Rough figures, taken from calculations and perturbed at random

compound	symmetry	system	theory	remark	result
c-Si	-	substitutional tellurium dopant next to a substitutional tellurium dopant (Te_Si–Te_Si)	approximate DFT-HSE06	-	E_bind for (Te_Si-Te_Si)^{1+} from Te_Si^{0} + Te_Si^{1+} (isolated defects minus complex) 1.18 eV
low quartz (SiO2)	-	boron atom occupying a silicon lattice site next to a sodium interstitial defect (B_Si–Na_i)	approximate DFT-HSE06	-	E_bind for (B_Si-Na_i)^{0} from B_Si^{1-} + Na_i^{1+} (isolated defects minus complex) 0.96 eV
wurtzite GaN	P63mc	S on N's site next to interstitial N	approximate DFT-HSE06	-	E_bind for neutral defects (isolated defects minus complex) 1.16 eV
diamond-cubic Ge	Fd-3m	B on Ge's site next to a vacancy of Ge	approximate DFT-HSE06	-	E_bind for neutral defects (isolated defects minus complex) -0.15 eV
CuAu-I ordered InGaAs2	P-4m2	Sn on In's site next to a vacancy of As, an ordered alloy	approximate DFT-HSE06	-	E_bind for neutral defects (isolated defects minus complex) 0.16 eV
indium gallium zinc oxide (InGaZnO4)	No. 10	magnesium atom occupying a zinc lattice site next to a tin atom occupying a gallium lattice site (Mg_Zn–Sn_Ga), ordered alloy structure	approximate DFT-HSE06	-	E_bind for neutral defects (isolated defects minus complex) -0.46 eV
HfZrO4	Pc	Sc on Hf's site next to Ti on Hf's site, an ordered alloy	approximate DFT-HSE06	-	E_bind for neutral defects (isolated defects minus complex) 0.2 eV
monoclinic HfO2	No. 14	tantalum atom occupying a hafnium lattice site next to a nitrogen interstitial defect (Ta_Hf–N_i)	approximate DFT-HSE06	Ta_Hf–N_i can rearrange into a lower defect; N_i(-3) can rearrange into a lower defect; the host may rearrange around N_i(-3); N_i can rearrange into a lower defect	E_bind for (Ta_Hf-N_i)^{3-} from Ta_Hf^{0} + N_i^{3-} (isolated defects minus complex) 0.09 eV
wurtzite AlN	No. 186	beryllium atom occupying an aluminum lattice site next to a zinc atom occupying an aluminum lattice site (Be_Al–Zn_Al)	approximate DFT-HSE06	-	E_bind for (Be_Al-Zn_Al)^{2-} from Be_Al^{1-} + Zn_Al^{1-} (isolated defects minus complex) -0.5 eV
c-BN	-	carbon atom occupying a boron lattice site next to a silicon atom occupying a boron lattice site (C_B–Si_B)	approximate DFT-HSE06	-	E_bind for neutral defects (isolated defects minus complex) 2.75 eV
alpha-SnO	No. 129	fluorine atom occupying an oxygen lattice site next to a sodium atom occupying a tin lattice site (F_O–Na_Sn)	approximate DFT-HSE06	-	E_bind for (F_O-Na_Sn)^{0} from F_O^{1+} + Na_Sn^{1-} (isolated defects minus complex) 0.63 eV
bixbyite In2O3	-	molybdenum atom occupying an indium lattice site next to a silicon atom occupying an indium lattice site (Mo_In–Si_In)	approximate DFT-HSE06	-	E_bind for (Mo_In-Si_In)^{4+} from Mo_In^{3+} + Si_In^{1+} (isolated defects minus complex) -0.31 eV
alpha-Al2O3	-	lanthanum atom occupying an aluminum lattice site next to the aluminum vacancy (La_Al–V_Al)	approximate DFT-HSE06	La_Al–v_Al(0) can rearrange into a lower defect; the host may rearrange around La_Al–v_Al(0); La_Al–v_Al can rearrange into a lower defect; v_Al can rearrange into a lower defect	E_bind for neutral defects (isolated defects minus complex) 2.49 eV
tetragonal SrTiO3	-	aluminum atom occupying a titanium lattice site next to a scandium atom occupying a titanium lattice site (Al_Ti–Sc_Ti)	approximate DFT-HSE06	sensitive to the host's soft mode; the perfect host can distort, which the reference lacks	E_bind for n-type limit, EF = Ec (isolated defects minus complex) -0.53 eV
beta-Ga2O3	-	tin atom occupying a gallium lattice site next to a zirconium atom occupying a gallium lattice site (Sn_Ga–Zr_Ga)	approximate DFT-HSE06	-	E_bind for (Sn_Ga-Zr_Ga)^{2+} from Sn_Ga^{1+} + Zr_Ga^{1+} (isolated defects minus complex) -0.46 eV
rhombohedral LaAlO3	-	calcium atom occupying a lanthanum lattice site next to a nitrogen atom occupying an oxygen lattice site (Ca_La–N_O)	approximate DFT-HSE06	the host may rearrange around Ca_La–N_O(0)	E_bind for neutral defects (isolated defects minus complex) 1.23 eV
4H-SiC	-	phosphorus atom occupying a carbon lattice site next to a hydrogen interstitial defect (P_C–H_i)	approximate DFT-HSE06	-	E_bind for (P_C-H_i)^{0} from P_C^{1+} + H_i^{1-} (isolated defects minus complex) 0.68 eV
C	Fd-3m	O on C's site next to Sn on C's site	approximate DFT-HSE06	-	E_bind for (O_C-Sn_C)^{1+} from O_C^{1+} + Sn_C^{0} (isolated defects minus complex) 2.69 eV